Crystal & Method & Remark & Mass density ρ_m [g/cm^3] \\
\hline
Ge17S40Si43 glass & ML-r2SCAN+rVV10 & a learned potential made the glass & 2.59 \\